# Properties predicted by machine learning

tetragonal CuAu(110) on tetragonal CoSn2(101), lattice match 4
functional: ML-r2SCAN+rVV10
remark: this method failed a lab check
ideal work of separation: 2.03 J m⁻²

fluorite-type NiSi2(110) on cubic BaSe(100)
functional: ML-r2SCAN+rVV10
remark: this method failed a lab check
ideal work of separation: 0.57 J m⁻²

hexagonal V2AlC(0001) on ferroelectric orthorhombic HfO2(210)
functional: ML-r2SCAN+rVV10
remark: this method failed a lab check
ideal work of separation: 2.22 J m⁻²

Cmcm LaRh(010) on P3121 GeO2(10-10)
functional: ML-r2SCAN+rVV10
remark: this method failed a lab check
ideal work of separation: 3.13 J m⁻²

P6/mmm YSi2(10-11) on R-3m RbNdS2(10-14)
functional: ML-r2SCAN+rVV10
remark: this method failed a lab check
ideal work of separation: 0.64 J m⁻²

Fm-3m Pt(111) on Im-3m K(110)
functional: ML-r2SCAN+rVV10
remark: this method failed a lab check
ideal work of separation: 1.78 J m⁻²

R-3m SrCN2(01-12) on P63/mmc Tb(10-10)
functional: ML-r2SCAN+rVV10
remark: this method failed a lab check
ideal work of separation: 1.27 J m⁻²

Fm-3m Ni(100) on I4/mmm In(001)
functional: ML-r2SCAN+rVV10
remark: this method failed a lab check
ideal work of separation: 3.06 J m⁻²

bcc Ta(110) on rhombohedral CaGa2As2(10-14)
functional: ML-r2SCAN+rVV10
remark: this method failed a lab check
ideal work of separation: 2.32 J m⁻²

rhombohedral KNdS2(0001) on hexagonal BaNiO3(10-10), lattice match 2
functional: ML-r2SCAN+rVV10
remark: this method failed a lab check
ideal work of separation: 0.64 J m⁻²

δ-NbN(100) on trigonal Nd2O2S(0001)
functional: ML-r2SCAN+rVV10
remark: this method failed a lab check
ideal work of separation: 1.39 J m⁻²

c-BN(110) on tetragonal Ba3SiO5(112)
functional: ML-r2SCAN+rVV10
remark: this method failed a lab check
ideal work of separation: 0.57 J m⁻²

CsCl-type NdHg(110) on hexagonal LaCu2(10-10)
functional: ML-r2SCAN+rVV10
remark: this method failed a lab check
ideal work of separation: 2.40 J m⁻²

rhombohedral NiTiO3(0001) on trigonal BaZnO2(0001), lattice match 2
functional: ML-r2SCAN+rVV10
remark: this method failed a lab check
ideal work of separation: 2.01 J m⁻²

hexagonal WSe2(0001) on palmierite-type Ba3P2O8(01-15)
functional: ML-r2SCAN+rVV10
remark: this method failed a lab check
ideal work of separation: 0.33 J m⁻²

P63/mmc Ho(0001) on Fm-3m CaO(100)
functional: ML-r2SCAN+rVV10
remark: this method failed a lab check
ideal work of separation: 1.04 J m⁻²

cubic ThN(100) on tetragonal K2MgH4(001), lattice match 2
functional: ML-r2SCAN+rVV10
remark: this method failed a lab check
ideal work of separation: 0.37 J m⁻²

fcc Pt(110) on brownmillerite-type Ca2Al2O5(010)
functional: ML-r2SCAN+rVV10
remark: this method failed a lab check
ideal work of separation: 1.71 J m⁻²

L12 VIr3(111) on cubic TiC(100)
functional: ML-r2SCAN+rVV10
remark: this method failed a lab check
ideal work of separation: 3.82 J m⁻²

monoclinic ZrTe3(001) on tetragonal Ga2AsP(112) [zincblende (110)]
functional: ML-r2SCAN+rVV10
remark: this method failed a lab check
ideal work of separation: 0.31 J m⁻²

orthorhombic GeSe(001) on trirutile MgTa2O6(100)
functional: ML-r2SCAN+rVV10
remark: this method failed a lab check
ideal work of separation: 0.30 J m⁻²

F-43m BP(100) on Pm-3m KHgF3(100)
functional: ML-r2SCAN+rVV10
remark: this method failed a lab check
ideal work of separation: 3.19 J m⁻²

cubic Cu3Au(100) on rutile RuO2(100), lattice match 4
functional: ML-r2SCAN+rVV10
remark: this method failed a lab check
ideal work of separation: 2.21 J m⁻²

orthorhombic ZrGeTe4(010) on trigonal CaZn2P2(0001)
functional: ML-r2SCAN+rVV10
remark: this method failed a lab check
ideal work of separation: 0.39 J m⁻²

Fm-3m HfB12(111) on Pnma SrCO3(001), fit 3
functional: ML-r2SCAN+rVV10
remark: this method failed a lab check
ideal work of separation: 0.93 J m⁻²

Fm-3m SrTe(100) on P-6m2 WN(0001)
functional: ML-r2SCAN+rVV10
remark: this method failed a lab check
ideal work of separation: 1.76 J m⁻²

P4/mbm Nb3Si2(110) on P-4m2 Ga2AsP(112) [zincblende (110)]
functional: ML-r2SCAN+rVV10
remark: this method failed a lab check
ideal work of separation: 2.72 J m⁻²

cubic Nb3Pt(100) on orthorhombic La2TiO5(100)
functional: ML-r2SCAN+rVV10
remark: this method failed a lab check
ideal work of separation: 2.26 J m⁻²

P-6m2 WC(11-20) on P63/mmc LaSeF(10-10)
functional: ML-r2SCAN+rVV10
remark: this method failed a lab check
ideal work of separation: 1.17 J m⁻²

hexagonal Ru(0001) on tetragonal Hf3Te2(001)
functional: ML-r2SCAN+rVV10
remark: this method failed a lab check
ideal work of separation: 1.52 J m⁻²

C15 ScNi2(100) on rhombohedral KLuS2(10-11)
functional: ML-r2SCAN+rVV10
remark: this method failed a lab check
ideal work of separation: 1.29 J m⁻²

orthorhombic CaB2O4(101) on tetragonal PdSe(100)
functional: ML-r2SCAN+rVV10
remark: this method failed a lab check
ideal work of separation: 0.44 J m⁻²